Surrogate-model predictions

| crystal | space group | case | theory | remark | result |
|---|---|---|---|---|---|
| zinc-blende AlAs | - | Hf_Al-Te_As pair | ML-predicted HSE06 | shallow levels aren't counted | E(+1/0) − E_VBM 1.93 eV |
| Si | - | B_Si with a neighbouring V_Si in the +1 charge state, diamond-cubic | ML-r2SCAN | - | migration barrier 2.15 eV |
| β-Ga2O3 | - | single C atom replacing Ga as a nearest neighbour of W occupying one Ga site | ML-estimated HSE06 | shallow levels aren't counted | transition level above valence band (+4/+3) 1.69 eV |
| 4H-SiC | P63mc | nearest-neighbour configuration of Ga substituting for Si and Te at a site normally held by C | surrogate HSE06 | shallow levels aren't counted | (+1/-1) level measured from the valence band maximum 2.86 eV |
| ZnS | F-43m | migration of interstitial Te, zinc-blende, charge +2 | ML-HSE06 | - | kinetic barrier to long-range diffusion 0.95 eV |
| CuAu-I ordered InGaAs2 | P-4m2 | interstitial Ni next to interstitial O, an ordered alloy | estimated HSE06 | shallow levels aren't counted | transition level above valence band (+2/+1) 0.02 eV |
| wurtzite ZnO | - | Na on Zn's site next to Ta on Zn's site | surrogate HSE06 | - | binding energy, neutral complex from neutral partners 3.24 eV |
| cubic InP | F-43m | K interstitial adjacent to the N_i defect | estimated HSE06 | - | E_B (neutral) 1.22 eV |
| m-ZrO2 | - | C_O substitutional defect with Re on the Zr sublattice as its nearest neighbour | ML-HSE06 | shallow levels aren't counted | ε(+7/+5) above the valence band maximum 2.01 eV |
| germanium | - | nearest-neighbour pair of the Cu_i defect and the Te-on-Ge substitution | ML-predicted HSE06 | - | binding energy for all-neutral constituents 0.01 eV |
| monoclinic HfO2 | - | N interstitial beside Ba in place of one Hf atom | surrogate HSE06 | shallow levels aren't counted | ε(-3/-5) above the valence band maximum 4.17 eV |
| 2H-WS2 | - | Ga on W's site next to interstitial Be | ML-HSE06 | shallow levels aren't counted | position of the 0/-1 level above the VBM 0.44 eV |